Si0.85Al0.1Y0.05O1.73N0.13 glass; ML-r2SCAN (remark: a learned potential made the glass); ε(0): 4.86
Ta2O5–GeO2–ZrO2 glass (53.8 mol% Ta2O5, 38.5 mol% GeO2, 7.7 mol% ZrO2); ML-r2SCAN (remark: a learned potential made the glass); ε(0): 14.9
B2O3–BaO–SiO2 glass (66.7 mol% B2O3, 25 mol% BaO, 8.3 mol% SiO2); ML-r2SCAN (remark: a learned potential made the glass); ε(0): 5.94
amorphous Ga84Ag16 oxide; ML-r2SCAN (remark: a learned potential made the glass); ε(0): 11.9
SnO2–HfO2–Bi2O3 glass (64.1 mol% SnO2, 27.2 mol% HfO2, 8.7 mol% Bi2O3); ML-r2SCAN (remark: a learned potential made the glass); ε(0): 17.1
Ga25Ge37Se38 glass (at.%); ML-r2SCAN (remark: a learned potential made the glass); ε(0): 17.1
La2O3–MgO–SiO2 glass (37 mol% La2O3, 43.8 mol% MgO, 19.2 mol% SiO2); ML-r2SCAN (remark: a learned potential made the glass); ε(0): 19.0
Hf0.75Al0.25O1.43N0.29 glass; ML-r2SCAN (remark: a learned potential made the glass); ε(0): 18.5
Ta2O5–HfO2–TiO2 glass (65.3 mol% Ta2O5, 19.8 mol% HfO2, 14.9 mol% TiO2); ML-r2SCAN (remark: a learned potential made the glass); ε(0): 19.3
Si0.65Mg0.35O1.28N0.24 glass; ML-r2SCAN (remark: a learned potential made the glass); ε(0): 6.86
amorphous Si68Co28Zn4 oxide; ML-r2SCAN (remark: a learned potential made the glass); ε(0): 5.31
Al81N19 glass (at.%, ρ = 2.565 g/cm³); ML-r2SCAN (remark: a learned potential made the glass); ε(0): 15.7
ZnO–CaO glass (66 mol% ZnO, 34 mol% CaO); ML-r2SCAN (remark: a learned potential made the glass); ε(0): 12.7
Ta2O5–TiO2–In2O3 glass (54.9 mol% Ta2O5, 36.1 mol% TiO2, 9 mol% In2O3); ML-r2SCAN (remark: a learned potential made the glass); ε(0): 20.3
amorphous Sn64Li28Se8 oxide; ML-r2SCAN (remark: a learned potential made the glass); ε(0): 13.3
amorphous W95Sr5 oxynitride with 33% N; ML-r2SCAN (remark: a learned potential made the glass); ε(0): 15.9
Ta78N22 glass (at.%, ρ = 2.391 g/cm³); ML-r2SCAN (remark: a learned potential made the glass); ε(0): 17.8
amorphous As26Ge43S12Se19; ML-r2SCAN (remark: a learned potential made the glass); ε(0): 18.5
K2O–SiO2–P2O5–B2O3 glass (36.9 mol% K2O, 46.2 mol% SiO2, 9.2 mol% P2O5, 7.7 mol% B2O3); ML-r2SCAN (remark: a learned potential made the glass); ε(0): 6.16
Zr0.55Hf0.32Si0.07Al0.06O0.83N0.76 glass; ML-r2SCAN (remark: a learned potential made the glass); ε(0): 25.3
amorphous Se70Zn22Ge8 oxide; ML-r2SCAN (remark: a learned potential made the glass); ε(0): 9.1
amorphous P47Mo29Bi24 oxide; ML-r2SCAN (remark: a learned potential made the glass); ε(0): 12.7
In13Ge63S24 glass (at.%); ML-r2SCAN (remark: a learned potential made the glass); ε(0): 25.3
amorphous Si59Nb41 oxynitride with 58% N; ML-r2SCAN (remark: a learned potential made the glass); ε(0): 14.1
amorphous Al65Hf35 oxynitride with 17% N; ML-r2SCAN (remark: a learned potential made the glass); ε(0): 13.1
TeO2–B2O3 glass (68.4 mol% TeO2, 31.6 mol% B2O3); ML-r2SCAN (remark: a learned potential made the glass); ε(0): 13.2
In11Sb89 glass (at.%); ML-r2SCAN (remark: a learned potential made the glass); ε(0): 35.0
In38As16S46 glass (at.%); ML-r2SCAN (remark: a learned potential made the glass); ε(0): 17.3
SiO2-TiO2 glass (molar ratio 83:17); ML-r2SCAN (remark: a learned potential made the glass); ε(0): 4.77
amorphous Y79La15Cu6 oxide; ML-r2SCAN (remark: a learned potential made the glass); ε(0): 19.7
B2O3–Al2O3 glass (74 mol% B2O3, 26 mol% Al2O3); ML-r2SCAN (remark: a learned potential made the glass); ε(0): 4.31
Ta2O5–Al2O3–ZrO2–SiO2 glass (35.8 mol% Ta2O5, 30.8 mol% Al2O3, 23.3 mol% ZrO2, 10 mol% SiO2); ML-r2SCAN (remark: a learned potential made the glass); ε(0): 13.5